Values estimated by a neural network for known or invented materials (not first-principles results):

[an ML model of a dielectric-dependent hybrid + spin-orbit coupling] PbSnO3/AgTa0.5Sb0.5O3 on SrTiO3(001) (remark: this method failed a lab check): valence band lineup (PbSnO₃ measured from AgTa₀.₅Sb₀.₅O₃) = 0.3 eV
[an ML model of a dielectric-dependent hybrid + spin-orbit coupling] Ca0.5Pb0.5Zr0.5Hf0.5O3/PbZr0.75Sn0.25O3 on BaSn0.5Ti0.5O3(001) (remark: this method failed a lab check): valence band lineup (Ca₀.₅Pb₀.₅Zr₀.₅Hf₀.₅O₃ measured from PbZr₀.₇₅Sn₀.₂₅O₃) = 0.3 eV
[an ML model of a dielectric-dependent hybrid + spin-orbit coupling] β-Al₁.₅In₀.₅O₃/β-Al₀.₅Ga₁.₅O₃ heterojunction on a (010) β-Al₀.₇₅Ga₁.₂₅O₃ substrate (remark: this method failed a lab check): valence band lineup (β-Al₁.₅In₀.₅O₃ measured from β-Al₀.₅Ga₁.₅O₃) = -0.3 eV
[an ML model of a dielectric-dependent hybrid + spin-orbit coupling] β-Al₁.₅In₀.₂₅Ga₀.₂₅O₃/β-Al₁.₂₅Ga₀.₇₅O₃ heterojunction on a (010) β-Al₀.₇₅In₀.₂₅GaO₃ substrate (remark: this method failed a lab check): valence band lineup (β-Al₁.₅In₀.₂₅Ga₀.₂₅O₃ measured from β-Al₁.₂₅Ga₀.₇₅O₃) = -0.1 eV
[an ML model of a dielectric-dependent hybrid + spin-orbit coupling] La0.5Bi0.5ScO3/BaZrO3 on SrZr0.5Hf0.5O3(001) (remark: this method failed a lab check): valence band lineup (La₀.₅Bi₀.₅ScO₃ measured from BaZrO₃) = 1.0 eV
[an ML model of a dielectric-dependent hybrid + spin-orbit coupling] YSc0.75In0.25O3/BaZrO3 on BaSnO3(001) (remark: this method failed a lab check): valence band lineup (YSc₀.₇₅In₀.₂₅O₃ measured from BaZrO₃) = 0.3 eV
[an ML model of a dielectric-dependent hybrid + spin-orbit coupling] Sr₀.₅Pb₀.₅Ti₀.₇₅Ge₀.₂₅O₃/BaTiO₃ heterojunction on a (001) LaAlO₃ substrate (remark: this method failed a lab check): valence band lineup (Sr₀.₅Pb₀.₅Ti₀.₇₅Ge₀.₂₅O₃ measured from BaTiO₃) = 0.9 eV
[an ML model of a dielectric-dependent hybrid + spin-orbit coupling] YAl0.25In0.75O3/AgNbO3 on SrZrO3(001) (remark: this method failed a lab check): valence band lineup (YAl₀.₂₅In₀.₇₅O₃ measured from AgNbO₃) = -0.8 eV
[an ML model of a dielectric-dependent hybrid + spin-orbit coupling] La₀.₅Bi₀.₅AlO₃/NaSbO₃ heterojunction on a (001) BaTiO₃ substrate (remark: this method failed a lab check): valence band lineup (La₀.₅Bi₀.₅AlO₃ measured from NaSbO₃) = 0.7 eV
[an ML model of a dielectric-dependent hybrid + spin-orbit coupling] Ba₀.₅Sr₀.₅ZrO₃/PbHf₀.₂₅Ti₀.₇₅O₃ heterojunction on a (001) NaNbO₃ substrate (remark: this method failed a lab check): valence band lineup (Ba₀.₅Sr₀.₅ZrO₃ measured from PbHf₀.₂₅Ti₀.₇₅O₃) = -1.4 eV
[an ML model of a dielectric-dependent hybrid + spin-orbit coupling] La₀.₅Bi₀.₅ScO₃/Ba₀.₅Pb₀.₅Sn₀.₅Ti₀.₅O₃ heterojunction on a (001) NdScO₃ substrate (remark: this method failed a lab check): valence band lineup (La₀.₅Bi₀.₅ScO₃ measured from Ba₀.₅Pb₀.₅Sn₀.₅Ti₀.₅O₃) = 0.5 eV
[an ML model of a dielectric-dependent hybrid + spin-orbit coupling] BaZrO₃/Ba₀.₅Pb₀.₅TiO₃ heterojunction on a (001) SrTiO₃ substrate (remark: this method failed a lab check): valence band lineup (BaZrO₃ measured from Ba₀.₅Pb₀.₅TiO₃) = -1.3 eV
[an ML model of a dielectric-dependent hybrid + spin-orbit coupling] β-Al1.25In0.25Ga0.5O3/β-Al1.5In0.5O3 on β-Al0.25In0.25Ga1.5O3(−201) (remark: this method failed a lab check): valence band lineup (β-Al₁.₂₅In₀.₂₅Ga₀.₅O₃ measured from β-Al₁.₅In₀.₅O₃) = 0.0 eV
[an ML model of a dielectric-dependent hybrid + spin-orbit coupling] β-Ga₂O₃/β-AlIn₀.₂₅Ga₀.₇₅O₃ heterojunction on a (010) β-Al₀.₂₅Ga₁.₇₅O₃ substrate (remark: this method failed a lab check): valence band lineup (β-Ga₂O₃ measured from β-AlIn₀.₂₅Ga₀.₇₅O₃) = 0.1 eV
[an ML model of a dielectric-dependent hybrid + spin-orbit coupling] BaTiO3/Sr0.5Ca0.5Zr0.75Ti0.25O3 on KTaO3(001) (remark: this method failed a lab check): valence band lineup (BaTiO₃ measured from Sr₀.₅Ca₀.₅Zr₀.₇₅Ti₀.₂₅O₃) = 0.7 eV
[an ML model of a dielectric-dependent hybrid + spin-orbit coupling] PbTiO3/Y0.5Bi0.5GaO3 on KTaO3(001) (remark: this method failed a lab check): valence band lineup (PbTiO₃ measured from Y₀.₅Bi₀.₅GaO₃) = 0.2 eV
[an ML model of a dielectric-dependent hybrid + spin-orbit coupling] β-Al₁.₂₅Ga₀.₇₅O₃/β-Al₀.₅Ga₁.₅O₃ heterojunction on a (010) β-Al₀.₇₅In₀.₅Ga₀.₇₅O₃ substrate (remark: this method failed a lab check): valence band lineup (β-Al₁.₂₅Ga₀.₇₅O₃ measured from β-Al₀.₅Ga₁.₅O₃) = -0.2 eV
[an ML model of a dielectric-dependent hybrid + spin-orbit coupling] CaSn₀.₂₅Ti₀.₇₅O₃/K₀.₅Ag₀.₅Nb₀.₇₅Sb₀.₂₅O₃ heterojunction on a (001) YScO₃ substrate (remark: this method failed a lab check): valence band lineup (CaSn₀.₂₅Ti₀.₇₅O₃ measured from K₀.₅Ag₀.₅Nb₀.₇₅Sb₀.₂₅O₃) = -0.4 eV
[an ML model of a dielectric-dependent hybrid + spin-orbit coupling] PbSn₀.₅Ti₀.₅O₃/KTaO₃ heterojunction on a (001) PrScO₃ substrate (remark: this method failed a lab check): valence band lineup (PbSn₀.₅Ti₀.₅O₃ measured from KTaO₃) = 0.8 eV
[an ML model of a dielectric-dependent hybrid + spin-orbit coupling] PbTiO₃/LaScO₃ heterojunction on a (001) NdScO₃ substrate (remark: this method failed a lab check): valence band lineup (PbTiO₃ measured from LaScO₃) = 1.1 eV
[an ML model of a dielectric-dependent hybrid + spin-orbit coupling] KNbO3/Ba0.5Sr0.5Hf0.25Ti0.75O3 on PrScO3(001) (remark: this method failed a lab check): valence band lineup (KNbO₃ measured from Ba₀.₅Sr₀.₅Hf₀.₂₅Ti₀.₇₅O₃) = 0.1 eV
[an ML model of a dielectric-dependent hybrid + spin-orbit coupling] La0.5Y0.5Al0.25In0.75O3/KTa0.25Sb0.75O3 on SrSnO3(001) (remark: this method failed a lab check): valence band lineup (La₀.₅Y₀.₅Al₀.₂₅In₀.₇₅O₃ measured from KTa₀.₂₅Sb₀.₇₅O₃) = 0.4 eV
[an ML model of a dielectric-dependent hybrid + spin-orbit coupling] Ca₀.₅Pb₀.₅Zr₀.₂₅Hf₀.₇₅O₃/SrZrO₃ heterojunction on a (001) Ba₀.₅Pb₀.₅Sn₀.₅Ti₀.₅O₃ substrate (remark: this method failed a lab check): valence band lineup (Ca₀.₅Pb₀.₅Zr₀.₂₅Hf₀.₇₅O₃ measured from SrZrO₃) = 1.5 eV
[an ML model of a dielectric-dependent hybrid + spin-orbit coupling] KTa₀.₂₅Sb₀.₇₅O₃/LaScO₃ heterojunction on a (001) Ca₀.₅Pb₀.₅HfO₃ substrate (remark: this method failed a lab check): valence band lineup (KTa₀.₂₅Sb₀.₇₅O₃ measured from LaScO₃) = -0.5 eV